Machine-learning estimates for materials that may not exist (not first-principles results)

Task: estimate the ML-r²SCAN result for a stack with a mixed oxide of vanadium (50%) and cerium (50%) between amorphous SiO2 and amorphous HfO2 (remark: a learned potential made the glass; this method failed a lab check; the HfO2 is largely crystalline).
Answer: threshold shift -0.43 V